Machine-learning estimates, not calculations

crystal  method  remark  work per unit area to separate the interface into two free surfaces [J m-2]
hexagonal NbAu2(11-20)/hexagonal WSe2(0001)  surrogate r2SCAN+rVV10  this method failed a lab check: work of separation  1.1
orthorhombic PtSi(101)/orthorhombic V6Si5(011)  surrogate r2SCAN+rVV10  -  3.3